Rough figures, taken from calculations and perturbed at random

When Ti replacing Hf next to Ca replacing Hf (Ti(Hf)–Ca(Hf)) in baddeleyite-type HfO2 is calculated with approximate HSE06 hybrid DFT (remark: the host may rearrange around Ca_Hf–Ti_Hf(+2); the host may rearrange around Ca_Hf(0)), the binding energy (positive if they attract) (Ca_Hf(0) + Ti_Hf(+1) + h⁺ → Ca_Hf–Ti_Hf(+2)) is 0.39 eV.

We ran approximate HSE06 hybrid DFT on Zn replacing Ga next to B replacing Ga (Zn(Ga)–B(Ga)) in GaN and found that its binding energy (positive if they attract) (between neutral defects) is 0.13 eV.